Calculated results with some random noise added

| Crystal | Symmetry | System | Theory | Remark | Result |
|---|---|---|---|---|---|
| ZrSiO4 | I41/amd | Sn migration by the interstitial mechanism, zircon-type, charge +4 | approximate r²SCAN | In r2SCAN a form with the displaced host atom further from the guest, or the host further rearranged, lies up to 0.6 eV below the lowest compact form | migration energy along [0 0 1] 0.4 eV |
| zinc-blende BN | F-43m | migration of the Cr interstitial, q=+2, unpaired electrons: 2 | approximate r²SCAN | - | 3D migration barrier 2.08 eV |
| bixbyite Y2O3 | Ia-3 | Hf–vacancy pair moving on the Y sublattice, q=-2 | approximate r²SCAN | - | 3D migration barrier 3.17 eV |
| bcc Nb | Im-3m | migration of the B interstitial | approximate r²SCAN | - | 3D migration barrier 0.71 eV |
| 4H-SiC | P6_3mc | migration of the Co interstitial, q=0, unpaired electrons: 1 | approximate r²SCAN | - | migration energy for two-dimensional diffusion in the (0 0 1) plane 2.08 eV |
| Ge | Fd-3m | Ag migration by the interstitial mechanism, diamond-cubic, charge +1 | approximate r²SCAN | - | 3D migration barrier 0.32 eV |
| GaSb | F-43m | Si migration by the vacancy mechanism, zinc-blende, on Ga's site, paired with a vacancy of Ga, charge -2 | approximate r²SCAN | - | 3D migration barrier 2.18 eV |
| zinc-blende GaAs | F-43m | migration of the Cl interstitial, q=+1 | approximate r²SCAN | - | 3D migration barrier 1.13 eV |
| ordered ferroelectric Hf0.5Zr0.5O2 | Pc | migration of the Co interstitial, q=0, unpaired electrons: 1 | approximate r²SCAN | - | migration energy along [1 0 0] 1.45 eV |
| rock-salt MgO | Fm-3m | migration of the Sb interstitial, q=+5 | approximate r²SCAN | 1 of the search's elastic bands or relaxations gave no result, which could hide a lower path; In r2SCAN another form that isn't compact lies up to 0.5 eV below the one that the barrier counts from | 3D migration barrier 4.26 eV |
| zinc-blende BAs | F-43m | migration of the F interstitial, q=-1 | approximate r²SCAN | - | 3D migration barrier 1.44 eV |
| rhombohedral LiTaO3 | R3c | Cl–vacancy pair moving on the O sublattice, q=+3 | approximate r²SCAN | The guest and the vacancy have formal charges of one sign, so they may repel, and be kept together only by the definition | migration energy for two-dimensional diffusion in the (0 0 1) plane 1.69 eV |
| SiGe | F-43m | Cu migration by the interstitial mechanism, ordered zinc-blende, charge +1 | approximate r²SCAN | The lowest form's or the saddle's largest moves, in the smaller cell and then in HSE06, add up to over 0.8 Å, so HSE06's value is less sure | 3D migration barrier 0.21 eV |
| zinc-blende GaP | F-43m | Hf–vacancy pair moving on the Ga sublattice, q=-2 | approximate r²SCAN | - | 3D migration barrier 2.23 eV |
| zinc-blende ZnSe | F-43m | migration of the Mn interstitial, q=+1, unpaired electrons: 4 | approximate r²SCAN | - | 3D migration barrier 0.94 eV |